Machine-learning estimates, not calculations

Compound; Theory; Remark; W_sep [J/m2]
Fm-3m NbC(100) on P21/m ZrTe3(001); ML-predicted r2SCAN+rVV10; -; 0.75
K2SnCl6(110) with a Mo3Al2C(110) overlayer; ML-predicted r2SCAN+rVV10; this method failed a lab check: work of separation; 1.32
Cs2HgO2(101) with a ScAs(100) overlayer; ML-predicted r2SCAN+rVV10; this method failed a lab check: work of separation; 0.29
wurtzite-structured AlN(10−10) covered by Re(0001); ML-predicted r2SCAN+rVV10; this method failed its lab check; 2.82
FeNi3(111) with a ZrSi2(010) overlayer; ML-predicted r2SCAN+rVV10; -; 4.64
Fm-3m Cu(100) on F-43m YNiBi(100); ML-predicted r2SCAN+rVV10; this method failed a lab check: work of separation; 2.2
I4/mcm CoSn2(101) on Pm-3m NdCd(100); ML-predicted r2SCAN+rVV10; -; 2.48
wolframite-structured MgWO4(−111) covered by Co(0001); ML-predicted r2SCAN+rVV10; this method failed a lab check: a work of adhesion's change between two substrates; 1.01
P42/mnm V8N(100) on F-43m InAs(110); ML-predicted r2SCAN+rVV10; this method failed a lab check: work of separation; 2.97
Al(111) with a PtSi(101) overlayer; ML-predicted r2SCAN+rVV10; -; 2.57
V3B4(110) with a Fe(100) overlayer; ML-predicted r2SCAN+rVV10; -; 4.18
NiGe(001) with a Ni(100) overlayer; ML-predicted r2SCAN+rVV10; -; 3.77